Within ML-r²SCAN, IrCr2 (#63) is found to have a maximum phonon gap of 3 1/cm.

Ra2ZrTiO6 (#225) was studied in ML-r²SCAN, where its electron Fröhlich parameter αe equals 2.2.

Pb2SbF7 (#14) was studied in ML-r²SCAN, where its elastic stiffness constant C13 equals 32 GPa.

Ti5Pd4Zn (Pmmm) was studied in ML-r²SCAN, where its intensity reflection coefficient at 450 nm equals 45 %.